Estimates, from a fitted model

The tabulated ML-estimated temperature of fusion of Rb6MnAs4Si2S14 is 310 kelvin.
The tabulated ML-estimated Debye temperature of YCuGe (P6/mmm, No. 191) is 355 K.
The tabulated ML-estimated enthalpy of formation ΔH_f of La3TbSF10 is -4.23 eV atom⁻¹.
The tabulated ML-estimated highest phonon frequency of NdY3(FeO3)4 [Pnma] is 658 cm^-1.